a-Si0.56Ta0.44O1.784N0.29 by ML-r2SCAN (remark: a learned potential made the glass) => low-frequency dielectric constant 9.1
amorphous Sn42In39Se19 oxide by ML-r2SCAN (remark: a learned potential made the glass) => low-frequency dielectric constant 14.3
a-(Al2O3)0.346(Nb2O5)0.228(SiO2)0.283(ZrO2)0.142 by ML-r2SCAN (remark: a learned potential made the glass) => low-frequency dielectric constant 11.3
a-Sn16Se84 (at.%) by ML-r2SCAN (remark: a learned potential made the glass) => low-frequency dielectric constant 10.3
amorphous Cu59La41 oxide by ML-r2SCAN (remark: a learned potential made the glass) => low-frequency dielectric constant 19.1
a-(GeO2)0.583(SiO2)0.375(K2O)0.042 by ML-r2SCAN (remark: a learned potential made the glass) => low-frequency dielectric constant 5.40
a-(CaO)0.603(SiO2)0.339(Al2O3)0.058 by ML-r2SCAN (remark: a learned potential made the glass) => low-frequency dielectric constant 10.0
amorphous Ga33Sb12S29Se26 by ML-r2SCAN (remark: a learned potential made the glass) => low-frequency dielectric constant 14.2